Estimates for ideal, clean interfaces

At the ML-predicted r²SCAN+rVV10 level, cubic Cu3VS4 (110) with a cubic YNiBi (110) overlayer shows an interface separation energy of 1.49 J m⁻².